Surrogate-model predictions

Task: estimate the ML-r2SCAN+rVV10 result for SiO2 (01-11) (P3_221) with an Ir (110) (Fm-3m) overlayer (remark: this method failed a lab check: work of separation).
Answer: work of separation 1.76 J/m²

Task: estimate the ML-r2SCAN+rVV10 result for the interface between Sc (0001) and Si-terminated Mo5Si3 (110) (W5Si3 structure) (remark: this method has passed no lab check, and failed one on pairs that react).
Answer: work of separation 3.59 J/m²

Task: estimate the ML-r2SCAN+rVV10 result for P-4m2 AlInP2(001) [zincblende (100)] on P-4m2 AlGaAs2(001) [zincblende (100)].
Answer: work of separation 1.34 J/m²

Q: What does ML-r2SCAN+rVV10 give for GaP (110) (F-43m) with a ZnCl2 (010) (Pna2_1) overlayer?
A: The work of separation is 0.59 J/m².